Learned estimates of DFT results for real and hypothetical materials (not simulated directly).

crystal; theory; remark; result
interface between amorphous Hf0.4Si0.6O2 and SiGe; ML-r2SCAN with hybrid band edges, after melting in r2SCAN; this method failed a lab check; conduction band offset (Si0.6Hf0.4O2 relative to SiGe) 2.8 eV
amorphous Ga0.9Be0.1O1.05N0.26 on InP; ML-r2SCAN with hybrid band edges; "a learned potential made the glass; this method failed a lab check"; conduction band offset (Ga0.9Be0.1O1.05N0.26 relative to InP) 0.6 eV
interface between amorphous As0.6Hf0.4O2.3 and Ge7Sn; ML-r2SCAN with hybrid band edges; "a learned potential made the glass; this method failed a lab check"; conduction band offset (As0.6Hf0.4O2.3 relative to Ge7Sn) 2.7 eV
interface between amorphous N0.9Ti0.1O2.45 and SiGe; ML-r2SCAN with hybrid band edges; "a learned potential made the glass; this method failed a lab check"; conduction band offset (N0.9Ti0.1O2.45 relative to SiGe) 1.9 eV
interface between amorphous TmGaO3 and ML MoS2; ML-r2SCAN with hybrid band edges; "a learned potential made the glass; this method failed a lab check; 4f levels left out"; conduction band offset (TmGaO3 relative to MoS2) 2.0 eV
interface between amorphous Y0.5La0.5O0.91N0.39 and 3C-SiC; ML-r2SCAN with hybrid band edges; "a learned potential made the glass; this method failed a lab check"; conduction band offset (Y0.5La0.5O0.91N0.39 relative to 3C-SiC) 1.4 eV
amorphous Ta0.6Y0.4O2.1 on Si; ML-r2SCAN with hybrid band edges; "a learned potential made the glass; this method failed a lab check"; conduction band offset (Ta0.6Y0.4O2.1 relative to Si) 1.0 eV
amorphous B0.7Si0.3O1.65 on GaN; ML-r2SCAN with hybrid band edges; "a learned potential made the glass; this method failed a lab check"; conduction band offset (B0.7Si0.3O1.65 relative to GaN) 4.6 eV
interface between amorphous Hf2Pr2O7 and 4H-SiC; ML-r2SCAN with hybrid band edges; "a learned potential made the glass; this method failed a lab check; 4f levels left out"; conduction band offset (Hf2Pr2O7 relative to 4H-SiC) 0.4 eV
interface between amorphous Hf0.5Ge0.5O1.71N0.19 and GaN; ML-r2SCAN with hybrid band edges; "a learned potential made the glass; this method failed a lab check"; conduction band offset (Hf0.5Ge0.5O1.71N0.19 relative to GaN) 1.5 eV
interface between amorphous NdScO3 and 4H-SiC; ML-r2SCAN with hybrid band edges; "a learned potential made the glass; this method failed a lab check; 4f levels left out"; conduction band offset (NdScO3 relative to 4H-SiC) 0.2 eV
interface between amorphous Ge0.8Nb0.2O2.1 and GaN; ML-r2SCAN with hybrid band edges; "a learned potential made the glass; this method failed a lab check"; conduction band offset (Ge0.8Nb0.2O2.1 relative to GaN) 1.2 eV
interface between amorphous Zn0.8Hf0.2S1.2 and GaN; ML-r2SCAN with hybrid band edges; "a learned potential made the glass; this method failed a lab check"; conduction band offset (Zn0.8Hf0.2S1.2 relative to GaN) 1.2 eV
amorphous Y0.5Ba0.5O1.5N0.17 on monolayer MoTe2; ML-r2SCAN with hybrid band edges; "a learned potential made the glass; this method failed a lab check"; conduction band offset (Y0.5Ba0.5O1.5N0.17 relative to MoTe2) 2.5 eV
interface between amorphous Si0.9B0.1O0.78N0.78 and GaN; ML-r2SCAN with hybrid band edges; "a learned potential made the glass; this method failed a lab check"; conduction band offset (Si0.9B0.1O0.78N0.78 relative to GaN) 3.2 eV
interface between amorphous Ta0.6Sm0.4O2.1 and 4H-SiC; ML-r2SCAN with hybrid band edges; "a learned potential made the glass; this method failed a lab check; 4f levels left out"; conduction band offset (Ta0.6Sm0.4O2.1 relative to 4H-SiC) 0.3 eV
interface between amorphous CaO and InGaAs2; ML-r2SCAN with hybrid band edges; "a learned potential made the glass; this method failed a lab check"; conduction band offset (CaO relative to InGaAs2) 2.1 eV
amorphous Ge0.8Hf0.2O1.46N0.16 on GaN; ML-r2SCAN with hybrid band edges; "a learned potential made the glass; this method failed a lab check"; conduction band offset (Ge0.8Hf0.2O1.46N0.16 relative to GaN) 1.0 eV
amorphous Lu0.6La0.4O1.5 on GaN; ML-r2SCAN with hybrid band edges; "a learned potential made the glass; this method failed a lab check"; conduction band offset (Lu0.6La0.4O1.5 relative to GaN) 1.6 eV
amorphous GeMgO3 on monolayer MoS2; ML-r2SCAN with hybrid band edges; "a learned potential made the glass; this method failed a lab check"; conduction band offset (GeMgO3 relative to MoS2) 1.6 eV
interface between amorphous InTaO4 and 4H-SiC; ML-r2SCAN with hybrid band edges; "a learned potential made the glass; this method failed a lab check"; conduction band offset (InTaO4 relative to 4H-SiC) -0.6 eV
interface between amorphous Si0.8Sc0.2O1.9 and Ge7Sn; ML-r2SCAN with hybrid band edges; "a learned potential made the glass; this method failed a lab check"; conduction band offset (Si0.8Sc0.2O1.9 relative to Ge7Sn) 4.4 eV
interface between amorphous ZrO2 and SiGe; ML-r2SCAN with hybrid band edges, after melting in r2SCAN; this method failed a lab check; conduction band offset (ZrO2 relative to SiGe) 1.5 eV
amorphous Y0.9Sc0.1O1.5 on GaN; ML-r2SCAN with hybrid band edges, after melting in r2SCAN; this method failed a lab check; conduction band offset (Y0.9Sc0.1O1.5 relative to GaN) 1.4 eV
interface between amorphous Ba2Sc2O5 and GaN; ML-r2SCAN with hybrid band edges; "a learned potential made the glass; this method failed a lab check"; conduction band offset (Ba2Sc2O5 relative to GaN) 1.5 eV
interface between amorphous Be0.7Si0.3O1.3 and Ge; ML-r2SCAN with hybrid band edges; "a learned potential made the glass; this method failed a lab check"; conduction band offset (Be0.7Si0.3O1.3 relative to Ge) 4.2 eV
amorphous Sn0.8Sc0.2O1.9 on 4H-SiC; ML-r2SCAN with hybrid band edges; "a learned potential made the glass; this method failed a lab check"; conduction band offset (Sn0.8Sc0.2O1.9 relative to 4H-SiC) -1.6 eV
interface between amorphous Ti0.7Nd0.3S1.85 and ML WS2; ML-r2SCAN with hybrid band edges; "a learned potential made the glass; this method failed a lab check; 4f levels left out"; conduction band offset (Ti0.7Nd0.3S1.85 relative to WS2) 0.5 eV
amorphous Zr0.7La0.3O1.85 on InAlAs2; ML-r2SCAN with hybrid band edges; "a learned potential made the glass; this method failed a lab check"; conduction band offset (Zr0.7La0.3O1.85 relative to InAlAs2) 1.6 eV
interface between amorphous Nb0.7Ba0.3O2.05 and GaN; ML-r2SCAN with hybrid band edges; "a learned potential made the glass; this method failed a lab check"; conduction band offset (Nb0.7Ba0.3O2.05 relative to GaN) 1.3 eV
amorphous Cu2Y2O5 on Ge; ML-r2SCAN with hybrid band edges; "a learned potential made the glass; this method failed a lab check"; conduction band offset (Cu2Y2O5 relative to Ge) 1.7 eV
interface between amorphous Ca0.8Y0.2O1.1 and GaN; ML-r2SCAN with hybrid band edges; "a learned potential made the glass; this method failed a lab check"; conduction band offset (Ca0.8Y0.2O1.1 relative to GaN) 1.1 eV